Predictions of a model fitted to DFT for materials that may not exist (not simulated directly).

* Li2Zn15Cu12Pd3Pb2 in P3m1: ML-r2SCAN log moment slope with log volume 1.30
* ScZrZnPd in Pmmm: ML-r2SCAN hydrostatic bulk modulus 111 GPa
* Cs2MgBr4 in P2_1/c: ML-r2SCAN + SOC conduction spin splitting coefficient α 0.0000 eV Å
* TiAg15 in Pmmm: ML-r2SCAN states at the Fermi level 0.370 per eV per atom